Rough figures, taken from calculations and perturbed at random.

Density functional theory with approximate PBE0 puts the binding energy of the complex (positive if bound) for Ga$_{Hf}^{-1}$ + N$_{O}^{+5}$ ⇌ (Ga$_{Hf}$–N$_{O}$)$^{+4}$ for the complex formed by a Ga dopant on a Hf site and a N dopant on an O site in monoclinic HfZrO$_4$ (Pc, #7, alloy with ordered site occupancy) (remark: Ga_Hf–N_O(+4) has rearranged away from the named sites; the host may rearrange around N_O(+5); N_O(+5) may not be converged) at 2.6 eV.
The 2D migration barrier in the (0 0 1) plane that approximate DFT (r2SCAN) assigns to vacancy-mediated S diffusion on the O sublattice in rhombohedral LiTaO$_3$ (q = +2) (remark: The lowest form's or the saddle's largest moves, in the smaller cell and then in HSE06, add up to over 0.8 Å, so HSE06's value is less sure) is about 1.67 eV.
Approximate DFT (r2SCAN) | vacancy-mediated In diffusion on the Pt sublattice in fcc Pt | vacancy formation energy | 0.5 eV
Approximate r²SCAN+rVV10 with HSE06 band edges predicts the valence band lineup (HfNBr measured from ZrSe$_2$) for the 2D heterostructure zirconium diselenide/hafnium nitride bromide (remark: this method failed a lab check: barrier for holes) to be about -0.86 eV.
When the Na interstitial at the interface between Ge and the Si(111) substrate (sheet concentration of 1.95×10¹⁴ atoms/cm²) is treated with approximate hybrid DFT (HSE06), the transfer energy from bulk Si to bulk Ge is -0.27 eV.
Density functional theory with approximate r²SCAN with HSE06 band edges puts the p-type Schottky barrier height for NbSi2 on GaP(001) (remark: this method failed a lab check: a barrier's change between two contacts on one III–V crystal; this method failed a lab check: a barrier's change between two nitrides or other such compounds on Si or Ge) at 1.13 eV.
We report the approximate hybrid DFT (HSE06) binding energy of the complex (positive if bound) for neutral defects for the complex formed by a B dopant on a Si site and a missing O atom in tetragonal HfSiO$_4$ (I4$_1$/amd, #141) as 3.81 eV.
The predicted E$_{rel}$ (lowest found at r = 4.01 Å, q = -3, zero at the nearest pair) for F on O's site next to a vacancy of Si in ZrSiO4 (I41/amd) (remark: F_O–v_Si can rearrange into a lower defect), using approximate DFT (r2SCAN), is about 1.83 eV.
For Mn in place of Al, Ga or In at the interface of In0.5Al0.5As on In0.5Ga0.5As(001) (1.44×10¹⁴ per cm²), the segregation energy E$_{seg}$ from the In$_{0.5}$Al$_{0.5}$As interior at the approximate hybrid DFT (HSE06) level of theory is -0.1 eV.
For the (+1/0) CTL above the VBM of the complex formed by a Li dopant on an Al site and a Mg dopant on an Al site in 2H-AlN, approximate PBE0 yields 0.69 eV.
Within the approximate r²SCAN+rVV10 approximation, the unrelaxed work of separation W$_{sep}$ for ML tungsten disulfide in contact with molybdenum (111) takes the value about 1.7 J/m^2.
Result for an interfacial In_Ge or In_Si defect in the Ge/Si(001) heterostructure (sheet concentration of 0.84×10¹⁴ atoms/cm²), approximate DFT (r2SCAN) level, dopant segregation energy (interface minus Si bulk): -0.42 eV.
The predicted GB segregation energy E$_{seg}$ per defect for a Σ5(210) grain boundary in Cu with C in hole 1 and C in hole 2, using approximate r²SCAN (Ansatz, relaxing), is about -1.26 eV.
Applied to the complex formed by a N dopant on an O site and a missing O atom in cubic Y$_2$O$_3$ (remark: N_O–v_O(+5) may not be converged), approximate DFT (r2SCAN) gives the (+5/+4) CTL above the VBM as -0.3 eV.
The approximate LDA (VASP, on a learned potential's structure, grain ang: 16, mesh ang: 48, relaxed ang: 10) prediction for the GB segregation energy E$_{seg}$ per defect of a Σ11(113) grain boundary in Ir with Si in hole 1 and H for its tight atom is -0.23 eV.
Using approximate DFT (r2SCAN), we find that the segregation energy E$_{seg}$ from the InP interior for interfacial Sn occupying Ga or In lattice sites in the In$_{0.5}$Ga$_{0.5}$As/InP(001) heterostructure (sheet concentration of 0.72×10¹⁴ atoms/cm²) is about -0.22 eV.
Here the (0/-1) CTL above the VBM for the complex formed by a missing B atom and a missing N atom in cubic BN is given by approximate hybrid DFT (HSE06) as about 2.1 eV.
